Surrogate-model predictions for known or invented materials

ML-r2SCAN+U run on K2NiF4-type K2ZnF4, 300 K finished: heat capacity weighted anharmonic linewidth percent of frequency = 6.66
ML-r²SCAN run on Sc2ZrSiO4(PO4)2 in Imma finished: net magnetic moment = 0.000 μB/atom
ML-r²SCAN run on Au4Zn2Sn3 in C2/m finished: absorption of a small sphere in water (400 to 700 nm) = 11.0 μm²/μm³
ML-r²SCAN run on ZrSc5Ga7Pd in I-4 finished: width of hyperbolic range = 0.000 eV